However they are worded, all statements below give machine-learned estimates of the named method's results, not calculations or measurements. Some random noise has been added.

When a complex of an extra Ni atom between lattice sites and Ba occupying one Ge site at nearest-neighbour separation in Ge is treated with ML-estimated HSE06, the binding energy (drop in energy from two distant neutral defects to one neutral pair) is 1.7 eV.
Turning to a complex of the Na interstitial and one O atom in an interstitial position at nearest-neighbour separation in SiGe (F-43m) (remark: all defects neutral), the ML-estimated HSE06 defect-defect binding energy amounts to about 1.1 eV.
Density functional theory with ML-estimated HSE06 puts the binding energy (drop in energy from two distant neutral defects to one neutral pair) for substitutional Ca on the Si site as a nearest neighbour of a single B atom replacing Si in SiGe (F-43m) at about 0.6 eV.
Our ML-estimated HSE06 estimate of the neutral-pair binding energy (positive when the pair is more stable than its separate neutral parts) for a pair of adjacent defects in germanium comprising substitutional Zn and the Ni_i defect is about 1.49 eV.
Here the pair binding energy (neutral charge states, negative if unbound) for a pair of adjacent defects in SiGe comprising an interstitial F atom and Sn occupying one Si site is given by ML-estimated HSE06 as 0.7 eV.
The short answer is that the ML-estimated HSE06 overall binding energy for the vacancy-centred Si2CV cluster in Ge (Fd-3m) (remark: all defects neutral) is about 0.0 eV.
ML-estimated HSE06 puts the interstitial-to-cluster binding energy for the Zn_i defect added to the Zn4V complex in germanium (remark: all defects neutral) at 3.04 eV.
Result for interstitial W in the first coordination shell of the Ag-on-Si substitution in SiGe (remark: all defects neutral), ML-estimated HSE06 level, binding energy: 1.61 eV.
The entry for interstitial Ti attached to the dopant-decorated vacancy In2V in silicon records the ML-estimated HSE06 sequential binding energy (energy with which the preformed neutral cluster holds one further neutral interstitial) as 1.7 eV.
Using ML-estimated HSE06, we find that the neutral binding energy (referenced to the two isolated neutral defects, positive if pairing is favoured) for substitutional Y on the Si site and the Zn_Si substitutional defect side by side in SiGe (F-43m) is 1.0 eV.
The interstitial detachment energy (cost of moving the added interstitial far from the cluster, all species neutral) that ML-estimated HSE06 assigns to one F atom in an interstitial position held at a vacancy whose nearest neighbours include three Be in Si is 3.44 eV.
Property: interstitial trapping energy; system: a complex of one vacancy and two Sn on adjoining lattice sites in Si (Fd-3m) after capturing an interstitial Cl atom (remark: all defects neutral); ML-estimated HSE06 value: about 3.0 eV.
ML-estimated HSE06 puts the binding energy (neutral pair relative to its separate neutral parts, positive if bound) for germanium containing one C atom in an interstitial position and Ba on a host lattice site as nearest neighbours at about 1.8 eV.
For reference, the ML-estimated HSE06 neutral-state binding energy for the C_i defect and Ru at an interstitial site side by side in Ge is about 1.8 eV.
Note on Ge (Fd-3m) with substitutional N on the Ge site sitting right next to the Hf_Ge substitutional defect: association energy (energy released on pairing, with all species neutral) with ML-estimated HSE06 is 2.73 eV.
